Machine-learning estimates, not calculations

| compound | method | remark | ideal work of separation [J/m^2] |
|---|---|---|---|
| tetragonal TiH2 (112) grown on monoclinic TiO (20-1) | surrogate r2SCAN+rVV10 | - | 2.62 |
| trigonal MgCl2 (0001) grown on trigonal BiPO4 (10-10) | surrogate r2SCAN+rVV10 | - | 0.15 |
| I4/mcm Cr5B3(001) on Pm-3n W(100) | surrogate r2SCAN+rVV10 | - | 6.47 |
| tetragonal Ca4Sb2O (001) grown on tetragonal BAsO4 (100) | surrogate r2SCAN+rVV10 | - | 0.64 |
| B2 YAg (111) grown on cubic LuMg (100) | surrogate r2SCAN+rVV10 | - | 2.39 |
| orthorhombic NiSi (001) grown on tetragonal SrO2 (001) | surrogate r2SCAN+rVV10 | this method failed a lab check: work of separation | 2.45 |
| C15 ZrW2 (110) grown on cubic Rb2Te (110) | surrogate r2SCAN+rVV10 | this method failed a lab check: work of separation | 1.01 |
| Cmcm YGe(001) on Im-3m K(100) | surrogate r2SCAN+rVV10 | - | 0.62 |
| hexagonal Zn (0001) grown on cubic AgCl (110) | surrogate r2SCAN+rVV10 | this method failed a lab check: work of separation | 0.96 |
| hexagonal NbN (10-11) grown on hexagonal AuSn (0001) | surrogate r2SCAN+rVV10 | - | 2.8 |
| orthorhombic Si2N2O (010) grown on GaSe (0001) (P6_3/mmc) | surrogate r2SCAN+rVV10 | - | 0.28 |
| tetragonal MoO2 (100) grown on orthorhombic YGe3 (010) | surrogate r2SCAN+rVV10 | - | 2.55 |
| cubic RbBr (100) grown on rock-salt KF (100) | surrogate r2SCAN+rVV10 | - | 0.21 |
| L12 VIr3 (100) grown on hexagonal GaN (11-20) | surrogate r2SCAN+rVV10 | this method failed a lab check: work of separation | 4.16 |
| P4/mmm TiAl(101) on P6/mmm HfB2(11-20) | surrogate r2SCAN+rVV10 | - | 3.98 |
| trigonal ThCu2P2 (0001) grown on zinc-blende BeTe (111)B | surrogate r2SCAN+rVV10 | - | 1.07 |
| tetragonal Mn2Au (110) grown on bcc Nb (100) | surrogate r2SCAN+rVV10 | - | 3.22 |
| L12 HfIr3 (100) grown on tetragonal Sr3Ti2O7 (001) | surrogate r2SCAN+rVV10 | this method failed a lab check: work of separation | 2.46 |
| B-terminated VB2 (0001) with a Pb (001) overlayer | surrogate r2SCAN+rVV10 | this method has passed no lab check, and failed one on pairs that react | 1.55 |
| hexagonal Hf5Ge3 (0001) grown on α-Pt2Si (101) | surrogate r2SCAN+rVV10 | - | 3.64 |
| orthorhombic LaAsTe (100) grown on cubic PbS (100) | surrogate r2SCAN+rVV10 | - | 0.92 |
| bcc Cs (110) grown on fcc Ag (100) | surrogate r2SCAN+rVV10 | - | 0.76 |
| fluorite ThO2 (111) grown on orthorhombic BaZnOS (011) | surrogate r2SCAN+rVV10 | - | 0.74 |
| Pm-3m YbHg(111) on Im-3m Cs(100) | surrogate r2SCAN+rVV10 | - | 0.82 |
| C15 ScNi2 (110) grown on hexagonal Hf (0001) | surrogate r2SCAN+rVV10 | - | 4.36 |
| tetragonal Si3Ge (210) [diamond structure (310)] grown on rock-salt LiF (100) | surrogate r2SCAN+rVV10 | - | 0.39 |
| hexagonal Ta4AlC3 (0001) grown on tetragonal FePd (001) | surrogate r2SCAN+rVV10 | - | 4.97 |
| α-Ga (111) grown on cubic HfN (100) | surrogate r2SCAN+rVV10 | - | 1.79 |
| P4/mmm MnIr(112) on I41md NbP(103) | surrogate r2SCAN+rVV10 | - | 3.4 |
| P6/mmm MgB2(10-10) on Pnma Ca2Ge(100) | surrogate r2SCAN+rVV10 | this method failed a lab check: work of separation | 1.82 |
| cubic RuAl (100) grown on orthorhombic Ba3P4 (110) | surrogate r2SCAN+rVV10 | this method failed a lab check: work of separation | 3.56 |
| I4/mmm BaO2(001) on Pm-3m KMgF3(100) | surrogate r2SCAN+rVV10 | - | 1.14 |